HgMnCl4 [No. 166] by ML-r2SCAN+U+rVV10 => m_e* 0.50 m_0
RbSrGa(PO4)2 [No. 2] by ML-r²SCAN => m_e* 0.53 m_0
Sr3GeS [No. 62] by ML-HSE06 with spin-orbit coupling where it matters, over all directions => m_e* 0.273 m_0
Cu4OF5 [No. 13] by ML-r2SCAN+U => m_e* 8.0 m_0